## Ba$_{3}$PN (space group P6$_{3}$/mmc, #194)
ML-r2SCAN+rVV10 results
average electron effective mass: 0.51 m0

## C$_{12}$H$_{18}$N$_{2}$O$_{2}$ (space group P2$_{1}$/c, #14)
ML-r2SCAN+rVV10 results
average electron effective mass: 4.3 m0

## C$_{10}$H$_{8}$N$_{4}$O$_{3}$Se (space group P2$_{1}$, #4)
ML-r2SCAN+rVV10 results
average electron effective mass: 6.8 m0

## AlC4O2H4Br3 (space group P-3m1)
ML-r2SCAN+rVV10 results
average electron effective mass: 2.70 m0

## CsTlSnTe$_{2}$S (space group C2/m, #12)
ML-r2SCAN+rVV10 results
average electron effective mass: 0.77 m0

## CsLiHgSe$_{2}$ (space group I$\bar{4}$m2, #119)
ML-r2SCAN+rVV10 results
average electron effective mass: 0.185 m0

## Rb$_{3}$Ti$_{2}$I$_{9}$ (space group Cmc2$_{1}$, #36)
ML-r2SCAN+U+rVV10 results
average electron effective mass: 5.5 m0

## C$_{12}$H$_{16}$S$_{2}$ (space group Pc, #7)
ML-r2SCAN+rVV10 results
average electron effective mass: 3.2 m0

## LiTl$_{3}$Pu$_{2}$S$_{6}$ (space group C2/m, #12)
ML-r2SCAN+rVV10 results
average electron effective mass: 11.3 m0

## (H$_{3}$O)In(HAsO$_{3}$)$_{2}$ (space group P6$_{3}$mc, #186)
ML-r2SCAN+rVV10 results
average electron effective mass: 0.70 m0

## Ca$_{2}$Gd$_{2}$NiTiO$_{8}$ (space group Cm, #8)
ML-r2SCAN+U results
average electron effective mass: 2.56 m0

## K$_{2}$SrThTe$_{4}$ (space group P2/m, #10)
ML-r2SCAN+rVV10 results
average electron effective mass: 0.68 m0

## Na$_{2}$ZnW$_{2}$O$_{8}$ (space group P$\bar{1}$, #2)
ML-r²SCAN results
average electron effective mass: 4.6 m0

## Ba$_{15}$SrSn$_{8}$O$_{32}$ (space group Cm, #8)
ML-r²SCAN results
average electron effective mass: 0.43 m0

## C16H4N2S2Cl6 (space group P-1)
ML-r2SCAN+rVV10 results
average electron effective mass: 4.5 m0

## NF$_{3}$·3HF (space group R$\bar{3}$, #148)
ML-r2SCAN+rVV10 results
average electron effective mass: 0.99 m0

## Sr$_{3}$TeSO$_{9}$ (space group Cmm2, #35)
ML-r²SCAN results
average electron effective mass: 0.78 m0

## Y$_{2}$TeO$_{2}$ (space group I4/mmm, #139)
ML-r²SCAN results
average electron effective mass: 1.73 m0

## Na2SbIrO4 (space group P2/m)
ML-r²SCAN results
average electron effective mass: 0.61 m0

## BeFe$_{3}$O(PO$_{4}$)$_{3}$ (space group C2/c, #15)
ML-r2SCAN+U results
average electron effective mass: 17.5 m0

## Ca$_{2}$PoBi$_{4}$Se$_{2}$O$_{8}$ (space group Pnma, #62)
ML-r²SCAN results
average electron effective mass: 0.41 m0

## Ba$_{2}$YSbO$_{6}$ (space group I$\bar{4}$m2, #119)
ML-r²SCAN results
average electron effective mass: 0.46 m0

## Bi$_{2}$MnHfO$_{6}$ (space group P31m, #157)
ML-r2SCAN+U results
average electron effective mass: 0.46 m0

## Mg$_{2}$ScIn$_{2}$AgS$_{7}$ (space group R$\bar{3}$m, #166)
ML-r2SCAN+rVV10 results
average electron effective mass: 0.29 m0

## K3LuAs2 (potassium lutetium arsenide) (space group Ibam)
ML-r2SCAN+rVV10 results
average electron effective mass: 0.29 m0

## SrYGa$_{3}$O$_{7}$ (space group C2/c, #15)
ML-r²SCAN results
average electron effective mass: 0.40 m0

## SrY2O4 (space group Pnma)
ML-r²SCAN results
average electron effective mass: 0.77 m0

## Fr$_{3}$Cs$_{2}$K$_{2}$Rb$_{3}$H$_{10}$ (space group Cc, #9)
ML-r²SCAN results
average electron effective mass: 0.60 m0

## FeAg$_{3}$Bi$_{2}$F$_{17}$ (space group C2/m, #12)
ML-r2SCAN+U results
average electron effective mass: 1.74 m0

## Mg$_{3}$Sc$_{4}$O$_{9}$ (space group R$\bar{3}$m, #166)
ML-r²SCAN results
average electron effective mass: 1.34 m0

## Sr2NH (space group Fd-3m)
ML-r²SCAN results
average electron effective mass: 0.83 m0

## K$_{12}$Ce$_{3}$Hf$_{4}$Sc$_{9}$Te$_{32}$ (space group Cc, #9)
ML-r2SCAN+rVV10 results
average electron effective mass: 2.9 m0